According to ML-DFT (r2SCAN), C2 Co1 Hf3 Zr1 (Pmm2) has a formation energy of -0.7 eV per atom.
According to ML-DFT (r2SCAN), the c-BN(110)–Li interface has an interface energy of 2.5 J/m².
According to an ML model of the study of adsorption in HSE06 (starting from r²SCAN's structures), the (101) surface of Pt2Ag (Pnma) has an adsorption energy of S by HSE06 of -1.7 eV.
According to ML-DFT (r2SCAN), As1 Ba1 F1 Zn1 (P4/nmm) has an electronic permittivity by r2SCAN of 7.1.
According to ML-HSE06 + SOC, the InxGa1−xAs (x = 0.5625)/In0.25Al0.4375Ga0.3125Sb interface on a (001) GaSb substrate (remark: this method failed a lab check) has an electron barrier from the first layer into the second of 1.2 eV.
According to ML-r²SCAN+rVV10, a-Sn26Ge22Se22S30 (at.%) (remark: a learned potential made the glass) has a formation energy of -0.2 eV/atom.
At the ML model of the study of a defect (r²SCAN, against HSE06's band edges) level, H in an interstitial position in Hf1 O3 Sr1 (I4/mcm) (remark: further charges may be stable) shows a defect's formation energy in mid-gap, under the growth that favours it of 1.2 eV.
According to ML-DFT (r2SCAN), the (112) surface of TiMo4As3 (I4/mcm) has a surface energy of 1.4 J/m².
At the ML-r²SCANh level, K2 O1 (Fm-3m) shows a predicted band gap of 3.1 eV.
According to ML-r²SCAN+rVV10 with HSE06 band edges, the Si3N4(10−10) (β-silicon nitride type)–Pt3Sn(111) interface has an electron barrier of 4.1 eV.
At the ML-r²SCAN with hybrid band edges level, the B0.8Hf0.2O1.6/ML WS2 interface (remark: a learned potential made the glass; this method failed a lab check) shows an electron barrier of 2.7 eV.
At the ML-r²SCAN+rVV10 level, a-Ga2O3-In2O3-ZnO (molar ratio 30.2:28.6:41.3) (remark: a learned potential made the glass) shows a formation energy of -1.8 eV/atom.
According to ML-DFT (r2SCAN), amorphous Ag69Al31 oxide (remark: a learned potential made the glass) has a static dielectric constant of 14.
At the ML-RPBE level, the (100) facet of Ni5 S2 (C2/c) shows an adsorption energy of CO by RPBE of -1.3 eV.
At the ML-r²SCAN+rVV10 with HSE06 band edges level, a film of orthorhombic NaAlF4(010) on cubic BP(110) shows a valence offset (film less substrate) of -3.6 eV.
According to ML-r²SCAN with HSE06 band edges, Cl replacing Te in Ga8 S1 Sr4 Te13 (P-1) (in the growth that favours it most) (remark: further charges may be stable) has a formation energy with Fermi level in mid gap of 1.0 eV.
According to ML-DFT (r2SCAN), amorphous W86Ca14 oxynitride with 65% N (remark: a learned potential made the glass) has a static dielectric constant of 18.
According to ML-DFT (r2SCAN), the (001) facet of In3 Na1 P2 Se2 (P-4m2) has an ionization energy of 3.7 eV.
According to ML-DFT (r2SCAN), Al3 B1 O6 (P-1) has a bulk modulus of 217 GPa.
At the ML-DFT (r2SCAN) level, the (110) facet of Pt5 Si1 Y1 (P4/mmm) shows a surface energy of 1.9 J/m².
At the ML-r²SCAN+rVV10 level, Cl5 Li1 Sr1 Te1 Zn2 (C2/c) shows an electron effective mass of 0.4 electron masses.
At the ML-DFT (r2SCAN) level, Ag8 Si1 (I4/mmm) shows a phonon-limited resistivity at 300 K of 8 μΩ cm.
At the ML-r²SCAN+rVV10 with HSE06 band edges level, P4/mmm MnPt(001) on P4/nmm NdOCl(001) (remark: this method failed a lab check; 4f levels left out) shows an electron barrier of 2.2 eV.
According to ML-r²SCAN with HSE06's shift, a-SiO2–HfO2–In2O3 (68.4 mol% SiO2, 24.6 mol% HfO2, 7 mol% In2O3) (remark: a learned potential made the glass; this method failed a lab check) has a predicted Tauc gap of 5.4 eV.
According to ML-r²SCAN+rVV10, a-WO3–HfO2 (54 mol% WO3, 46 mol% HfO2) (remark: a learned potential made the glass) has a density of 6.7 g/cm³.
At the ML-DFT (r2SCAN) level, Ca2 Pd2 Sb1 (C2/c) shows a bulk modulus of 68 GPa.
According to ML-r²SCAN with HSE06 band edges, Zr replacing Y in O10 Si3 Sr1 Y2 (P-1) (in the growth that favours it most) (remark: further charges may be stable) has a formation energy with Fermi level in mid gap of -0.5 eV.
At the ML-r²SCAN+rVV10 level, SiO2(001) [I-42d]/orthorhombic Cu3Al(021), fit 3 (remark: this method failed a lab check) shows a work of separation of 1.8 J/m².
According to ML-DFT (r2SCAN), the (010) surface of Hf3S (Cmcm) has a work function of 3.8 eV.
At the ML-r²SCAN+rVV10 level, the WC-terminated ζ-Fe2N-structured W2C(110)–Fe(110) interface (remark: this method failed a lab check) shows a work of separation of 4.5 J/m².
At the ML-DFT (r2SCAN) level, the (010) facet of Ge4 Li2 O9 (Pca2_1) shows a surface energy of 0.9 J/m².
According to an ML model of a learned potential, amorphous Al56Si38Ti6 oxynitride with 34% N has a density of 2.9 g/cm³.